Properties predicted by machine learning for known or invented materials (not first-principles results).

Calculations on Ge3Sn [P4/mmm, no. 123] with ML-r²SCAN yield an ε1 at 633 nm of 1.0.
Calculations on NbSiZn [P-62m] with ML-r²SCAN yield an ε1 at 633 nm of 9.2.
With ML-r²SCAN, we obtain for Co3Mg2Ni4Zn [P-42c, no. 112] an ε1 at 633 nm of -9.1.
Calculations on Cu3Ru2 [P4/nmm, no. 129] with ML-r²SCAN yield an ε1 at 633 nm of -16.5.